Approximate values from a learned model for real and hypothetical materials (not simulated directly)

Formula, Functional, GB segregation free energy [eV]
Sn in hcp Co at 600 K, ML-r²SCAN, -0.6
Mo(Zn) alloy at 650 K, ML-r²SCAN, -0.5
W(Sc) alloy at 600 K, ML-r²SCAN, -0.7
Al(Hf) alloy at 900 K, ML-r²SCAN, -0.3
Al(La) alloy at 450 K, ML-r²SCAN, -1.8
Ta(Pd) alloy at 550 K, ML-r²SCAN, -0.5
Ir(In) alloy at 700 K, ML-r²SCAN, -0.8
Pd(Sr) alloy at 500 K, ML-r²SCAN, -1.1